Properties predicted by machine learning for known or invented materials.

crystal	space group	case	theory	result
(111)-oriented Sn3Si surface	Pm-3m	-	an ML model of the study of adsorption in HSE06 (starting from r2SCAN+rVV10's structures)	adsorption energy of CO by HSE06 -0.32 eV
(210)-oriented TmMgSr surface	Pnma	-	ML-BEEF-vdW, on RPBE's structures	adsorption energy of N by BEEF-vdW -2.27 eV
(110)-oriented PtIr2 surface	Immm	-	an ML model of the study of adsorption in HSE06+D4 (starting from r2SCAN's structures)	adsorption energy of O by HSE06+D4 0.80 eV
(111)-oriented Pt5GaSn surface	P4/mmm	-	ML-r2SCAN	adsorption energy of CH3 by r2SCAN 0.37 eV
(131)-oriented Pt2RhAl surface	Fmmm	-	an ML model of the study of adsorption in HSE06+D4 (starting from r2SCAN+rVV10's structures)	adsorption energy of CO by HSE06+D4 -2.33 eV
(10-14)-oriented CsZrN2 surface	R-3m	-	ML-RPBE	adsorption energy of C by RPBE 2.63 eV
(11-20)-oriented Li3NiS8 surface	R-3	-	an ML model of the study of adsorption in HSE06 (starting from r2SCAN's structures)	adsorption energy of H by HSE06 -0.42 eV
Sr2CaSn9	P4/mmm	(112) surface	ML-r2SCAN	adsorption energy of NH3 by r2SCAN -0.82 eV
(101)-oriented Pd3Se surface	I4/mmm	-	ML-RPBE	adsorption energy of H by RPBE -0.16 eV
(110)-oriented Sc5Pd6In surface	Immm	-	ML-r2SCAN	adsorption energy of CO by r2SCAN -1.57 eV
(010)-oriented SnSiP3 surface	Pnma	-	ML-r2SCAN	adsorption energy of F by r2SCAN -0.93 eV
(102)-oriented NaYO surface	P4/nmm	-	ML-RPBE	adsorption energy of N by RPBE -1.25 eV